Learned estimates of DFT results for possibly hypothetical materials

Crystal & Space group & Theory & Static dielectric constant ε$_{0}$ \\
\hline
Rb$_{2}$Ba$_{2}$SbP & Cmm2, #35 & ML-r2SCAN and r2SCAN+rVV10 & 12.7 \\
Ca3Si2Ag6Bi6S18 & C2/m & ML-r2SCAN meta-GGA & 36.3 \\
C$_{15}$H$_{7}$NO$_{3}$ & P2$_{1}$, #4 & ML-r2SCANh & 4.29 \\
KTaO$_{3}$ (potassium tantalate) & R$\bar{3}$, #148 & ML-r2SCAN meta-GGA & 11.3 \\